Approximate values from a learned model for possibly hypothetical materials.

the potassium indium oxide KIn3O5 in Pbam was studied in ML-r²SCAN shifted to the HSE06 gap, where its ideal solar cell efficiency for a 0.5 μm thick absorber with direct absorption only equals 1.9 %.
In4NaS3N5 in C2/m (T = 300 K) was studied in ML-r2SCAN meta-GGA, where its phonon frequency below which 90% of the heat is carried equals 152 cm^-1.
the vanadium zinc magnesium nitride V4ZnMgN2 in P-6m2 was studied in ML-r2SCAN meta-GGA, where its C11 equals 312 GPa.
Within ML-r²SCAN+U and HSE06, KNiAsO4 in Pna21 is found to have an effective g33 along the optimum direction of 82 mV m/N.